Room-temperature ML-estimated point of fusion of EuZnGeO4: 1694 K